ML-r2SCAN+rVV10 with HSE06 band edges predicts that Pb₃O₄(100) on AlPO₄(0001) has a valence band lineup (Pb₃O₄ measured from AlPO₄) of 1.9 eV. ML-HSE06 hybrid DFT predicts that the (1 1 2̄) surface plane of Si(SO₄)₂ in C2/m, monoclinic (from the bulk band edges) has an E_vac − E_VBM of 10.4 eV.